ML estimates for real and hypothetical materials (not first-principles results):

At the ML-HSE06 level, Dy2O2Se (P-3m1) shows an optical anisotropy Δn of 0.013.

At the ML-HSE06 level, CaCrPt₂I₂F₁₄ (I4/mmm) shows an optical anisotropy Δn of 0.202.

At the ML-r²SCAN+U and HSE06 level, Fr₂FeF₅ (C2/m) shows an optical anisotropy Δn of 0.018.

At the ML-r²SCAN level, HgSc₂Se₄ (Fd-3m) shows an optical anisotropy Δn of 0.012.